Estimates for ideal, clean interfaces

ML-estimated r2SCAN+rVV10 gives a film of PaN(111) on SrMg2N2(0001) (remark: this method failed a lab check: work of separation) an ideal work of separation of 2.17 J/m2. ML-estimated r2SCAN+rVV10 predicts that a film of AlO2H(100) on PbClF(001) has an ideal work of separation of 0.27 J/m2. ML-estimated r2SCAN+rVV10 predicts that Cu3Au(111) on MoN(10−11) (remark: this method has passed no lab check, and failed one on pairs that react) has an ideal work of separation of 2.76 J/m2. ML-estimated r2SCAN+rVV10 predicts that a film of Bi(0001) on Ag(111) has an ideal work of separation of 0.98 J/m2. ML-estimated r2SCAN+rVV10 gives P4/nmm BaHI(001) on Ia-3 Ho2O3(100) an ideal work of separation of 0.41 J/m2. ML-estimated r2SCAN+rVV10 predicts that a film of TbHg(100) on MgO(100) (remark: this method failed a lab check: work of separation) has an ideal work of separation of 0.85 J/m2. ML-estimated r2SCAN+rVV10 predicts that I-42d CuGaSe2(101) on Pm-3m CsAu(110) has an ideal work of separation of 0.64 J/m2. ML-estimated r2SCAN+rVV10 gives a film of SrHg(110) on 1T'-MoTe2(001) an ideal work of separation of 1.08 J/m2. ML-estimated r2SCAN+rVV10 gives a film of Mo2C(111) on NbPd3(101) an ideal work of separation of 4.9 J/m2. ML-estimated r2SCAN+rVV10 predicts that a film of NdMg2(100) on InTe(100) has an ideal work of separation of 1.78 J/m2. ML-estimated r2SCAN+rVV10 predicts that a film of Cu(100) on LaAsTe(001) (remark: this method failed a lab check: work of separation) has an ideal work of separation of 1.49 J/m2. ML-estimated r2SCAN+rVV10 predicts that a film of HoTl(111) on PtTe2(0001) has an ideal work of separation of 1.7 J/m2. ML-estimated r2SCAN+rVV10 predicts that a film of HoTl(100) on NbC(100) has an ideal work of separation of 2.57 J/m2. ML-estimated r2SCAN+rVV10 predicts that Cmc21 Bi2GeO5(100) on Pm-3m SrTiO3(100) has an ideal work of separation of 1.79 J/m2. ML-estimated r2SCAN+rVV10 gives a film of TiPtGe(110) on MnF2(100) an ideal work of separation of 1.3 J/m2. ML-estimated r2SCAN+rVV10 predicts that a film of LaPt2(111) on Ti2AlN(0001) has an ideal work of separation of 3.43 J/m2. ML-estimated r2SCAN+rVV10 gives a film of Ti2GaC(0001) on PtP2(110) (remark: this method failed a lab check: work of separation) an ideal work of separation of 4.31 J/m2. ML-estimated r2SCAN+rVV10 gives I4/mmm WSi2(001) on P63/mcm Hf5Al3N(10-10) an ideal work of separation of 3.56 J/m2. ML-estimated r2SCAN+rVV10 predicts that Nb(110) on C-terminated Ti3AlC(001) (remark: this method has passed no lab check, and failed one on pairs that react) has an ideal work of separation of 3.89 J/m2. ML-estimated r2SCAN+rVV10 gives a film of V3Si(110) on Ni3Sn4(001) an ideal work of separation of 3.5 J/m2. ML-estimated r2SCAN+rVV10 gives a film of Au(111) on AgScSe2(10-12) (remark: this method failed a lab check: work of separation) an ideal work of separation of 1.06 J/m2. ML-estimated r2SCAN+rVV10 predicts that a film of MoB(001) on ZnSnO3(11-20) (remark: this method failed a lab check: work of separation) has an ideal work of separation of 1.88 J/m2. ML-estimated r2SCAN+rVV10 predicts that a film of ZnGeAs2(101) on LiAlSi(110) has an ideal work of separation of 1.02 J/m2. ML-estimated r2SCAN+rVV10 predicts that Fm-3m Pt(100) on Fm-3m Pd(111) has an ideal work of separation of 3.86 J/m2.